Surrogate-model predictions

Li(100) (Im-3m)/Sr2TiO4(001) (I4/mmm) by ML-r²SCAN+rVV10 (remark: this method failed a lab check: work of separation) → work of separation 1.03 J/m²
Li(110) on MgF2(100) (rutile structure) by ML-r²SCAN+rVV10 (remark: this method failed a lab check: a work of adhesion's change between two substrates) → work of separation 0.6 J/m²